Surrogate-model predictions

crystal, method, ideal work of separation [J/m2]
CuCrO2(1-102) covered by BaZnOS(010), ML-r2SCAN+rVV10, 1.18